Machine-learning estimates, not calculations

{"formula": "tetragonal SrTiO3", "sg": "I4/mcm", "case": "I on O's site next to Na on Ti's site", "xc": "surrogate HSE06", "remark": "shallow levels aren't counted", "ε(+2/0) referenced to the valence band edge [eV]": 0.86}
{"formula": "rutile SnO2", "case": "nearest-neighbour pair of the Al-on-Sn substitution and P on the O sublattice", "xc": "ML-estimated HSE06", "remark": "shallow levels aren't counted", "transition level above valence band (+4/+2) [eV]": 1.59}
{"formula": "polar orthorhombic HfO2", "case": "interstitial N atom [+1]", "xc": "surrogate r2SCAN", "migration barrier [eV]": 1.24}
{"formula": "h-BN", "case": "interstitial vanadium atom paired with an interstitial Na atom", "xc": "surrogate HSE06", "remark": "shallow levels aren't counted", "Ec − ε(2+/+) [eV]": 2.88}
{"formula": "monoclinic ZrO2", "case": "one Mg atom in place of a host Zr atom and Sn substituting for Zr side by side", "xc": "ML-predicted HSE06", "remark": "shallow levels aren't counted", "transition level above valence band (-2/-4) [eV]": 4.45}
{"formula": "zinc-blende InP", "case": "Ti_In substitutional defect and an extra H atom between lattice sites on neighbouring sites", "xc": "ML-predicted HSE06", "remark": "shallow levels aren't counted", "ε(+1/0) above the valence band maximum [eV]": 1.06}
{"formula": "wurtzite AlN", "sg": "P63mc", "case": "Fe_Al-Co_i complex", "xc": "estimated HSE06", "pair binding energy (Fe_Al(-1) + Co_i(-1) → Fe_Al–Co_i(-2)) [eV]": 0.6}
{"formula": "silicon", "case": "extra, interstitial Cu atom next to a N_i interstitial", "xc": "ML-HSE06", "remark": "shallow levels aren't counted", "+2/+1 level relative to the VBM [eV]": 0.01}
{"formula": "wurtzite BeO", "case": "As occupying one O site and Zn occupying one Be site on neighbouring sites", "xc": "estimated HSE06", "binding energy (positive if they attract) (Fermi level at the valence band's top) [eV]": -0.06}
{"formula": "wurtzite GaN", "case": "nearest-neighbor pair of Re at a Ga site and Cd at a Ga site", "xc": "surrogate HSE06", "remark": "shallow levels aren't counted", "transition level below conduction band (+2/+1) [eV]": 2.09}
{"formula": "corundum (Al2O3)", "case": "Cu on the Al sublattice as a nearest neighbour of O occupying one Al site", "xc": "surrogate HSE06", "remark": "shallow levels aren't counted", "transition level below conduction band (+3/+2) [eV]": 7.85}
{"formula": "InGaZnO4", "sg": "P2/m", "case": "Ag_Ga-Al_Zn pair, an ordered alloy", "xc": "ML-estimated HSE06", "fixed-charge binding energy for Ag_Ga(+1) + Al_Zn(+1) → Ag_Ga–Al_Zn(+2) [eV]": -0.15}
{"formula": "HfSiO4", "sg": "I41/amd", "case": "C_i-Na_i pair", "xc": "ML-estimated HSE06", "remark": "shallow levels aren't counted", "0/-1 thermodynamic level (from VBM) [eV]": 4.13}
{"formula": "β-Si3N4", "case": "single Sb atom replacing Si as a nearest neighbour of one B atom in place of a host Si atom", "xc": "ML-estimated HSE06", "remark": "shallow levels aren't counted", "position of the +1/0 level above the VBM [eV]": 0.24}
{"formula": "4H-SiC", "case": "Cl on Si's site next to Mg on Si's site", "xc": "surrogate HSE06", "binding energy (positive if they attract) (Cl_Si(+3) + Mg_Si(-1) → Cl_Si–Mg_Si(+2)) [eV]": 1.84}
{"formula": "β-Ga2O3", "case": "Mo substituting for Ga paired with Sn substituting for Ga", "xc": "surrogate HSE06", "remark": "shallow levels aren't counted", "thermodynamic charge transition level (+2/+1) from the valence band [eV]": 2.8}
{"formula": "cuprite Cu2O", "case": "nearest-neighbour configuration of the W_Cu substitutional defect and the Mg_Cu substitutional defect", "xc": "estimated HSE06", "fixed-charge binding energy (q = 0) [eV]": 0.58}
{"formula": "hexagonal La2O3", "case": "vacancy-assisted Ta on La sites (with V_La) [-1]", "xc": "estimated r2SCAN", "activation energy for migration [eV]": 2.14}
{"formula": "C", "sg": "Fd-3m", "case": "B at a site normally held by C with the N_i defect as its nearest neighbour", "xc": "ML-predicted HSE06", "remark": "shallow levels aren't counted", "thermodynamic charge transition level (-1/-2) from the valence band [eV]": 4.53}
{"formula": "Hf0.5Zr0.5O2 in hafnia's polar orthorhombic form, with Hf and Zr in alternate (001) planes", "case": "+3 state of the Cr interstitial", "xc": "ML-predicted HSE06", "hopping barrier for long-range diffusion [eV]": 2.76}
{"formula": "Si2N2O", "sg": "Cmc21", "case": "substitutional B on the Si site next to a single Ti atom replacing Si", "xc": "ML-estimated HSE06", "remark": "shallow levels aren't counted", "-1/-2 transition level relative to the CBM (downward) [eV]": 1.49}
{"formula": "bulk 2H-WS2", "case": "La_W-O_S pair", "xc": "estimated HSE06", "remark": "shallow levels aren't counted", "distance of the +1/0 level below the conduction band [eV]": 1.44}
{"formula": "zinc-blende SiGe", "sg": "F-43m", "case": "nearest-neighbor pair of a P atom occupying a Si site and a N atom occupying a Ge site, an ordered alloy", "xc": "ML-HSE06", "complex binding energy for total charge 0 [eV]": 1.22}
{"formula": "alpha-quartz SiO2", "sg": "P3221", "case": "C interstitial and one C atom in place of a host Si atom side by side", "xc": "ML-estimated HSE06", "energy gain upon C_Si(0) + C_i(+2) → C_Si–C_i(+2) [eV]": 2.91}